Estimates, from a fitted model

# ML-estimated coefficient of thermal conductivity [W m⁻¹ K⁻¹]; ML-estimated elastic modulus E [GPa]
SrH2S2, 3.91, 27
Ga4Si3Ni, 32.7, 130
PrNdS3, 1.44, 90
Hf2GeO6, 6.6, 270
NbSe5, 3.01, 33
NbTb3O7, 0.98, 190
Ga2GePbS6, 0.98, 50
C2H6Mg, 5.3, 33
NiSe3, 9.5, 80
BaSi2GeS6 [R3], 0.91, 46
Li0.95Na0.05AlO2, 7.3, 140
Al0.8B0.2N, 12.6, 340
Sr4TeP2, 1.23, 63
LiEuCd6Te4Se4, 1.16, 37
Tm2Eu6La2S15, 1.26, 80
Sn2MgCaO6, 5.4, 200
ZnSnP0.11As1.89 [I-42d], 3.50, 80
Na7Pd13 [R-3m], 53, 100
Au2Y4O9, 3.42, 170
Pd4La4Sb, 4.51, 61
Gd3NbO7, 0.99, 180
LuCe2Br6Cl3, 0.81, 35
Ru2Ga6Y5, 5.5, 130
TlGdW2O8, 2.11, 100
Cs3Bi1.9Ce0.1I6Cl3, 0.204, 17
SrMg2Bi2, 3.82, 59
Sn0.99Ge0.01Te, 3.16, 59
AgZr2BeF11, 1.00, 51
Cs1.4Li0.6TeO3, 0.77, 30
FeTe0.68S0.32, 2.81, 58
Lu2Ge2RuO9, 3.15, 190
Tl3Cl5O14, 1.28, 21